Estimates, from a fitted model

Columns: ML-estimated compression modulus [GPa]; ML-estimated Debye temperature [K]; ML-estimated formation enthalpy [eV/atom]; ML-estimated melting point [kelvin]
Nb5La2 91 180 0.05 1582
Ga₂Sn 56 220 -0.02 399
Cs₃BiS₃ 14.1 130 -1.12 981
PrHO₂ 91 350 -2.80 1477
Zr₃SiCo₈ 181 410 -0.45 1740
Sc₂Ti₂O₇ 195 660 -3.56 2031
Fe₂W₃N 336 390 -0.12 2002
Sb₆CoTe₂ 50 200 -0.12 852
SrBi₂H₈ 19.7 190 -0.03 519
Y2Ge4CN6 113 470 -0.66 1512
LuBr₃ 17.7 140 -2.12 1227
Mn9Ni11 125 410 -0.17 1510
KIr₂Se₆ 47.7 190 -0.52 1198
Rb3N11 16.4 210 0.05 555
Cr₃Na₆P₅ 36.4 320 -0.51 1180
Al1.002Fe0.0029Mn0.0001HO2 151 990 -2.60 1417
Ce₂Ir₀.₂₅Ru₀.₇₅In₈ 70 210 -0.45 1337
Hf₂N 192 350 -1.39 2890
Ba(CoO₂)₂ 98 340 -1.87 1755
Ba₂FeSnH₁₀ 30.5 280 -0.33 810
Cs0.8217K0.0083Fe1.72Se2 21.4 170 -0.75 1177
Fe7Pt 163 380 -0.06 1690
Br₂Fe₂O₄SeYb₂ 54 240 -2.20 1474
Ru(SeO₄)₂ (C2/m) 28.8 280 -0.74 732
LiLaPN₃ 128 540 -1.29 1748
Cs₄KLiGa₂F₁₂ 29.5 230 -3.11 957
GdPd₃P₀.₃₁₅Sb₀.₀₃₅ 139 250 -0.87 1680
Mn₂AlC 137 590 -0.20 1621
NaAuRh₂ 139 260 -0.04 1338
HoGdO₃ 148 400 -3.86 2519
Ti₃N₂ 224 660 -1.59 2556
Ba2ZnPAs 41.3 230 -1.05 1476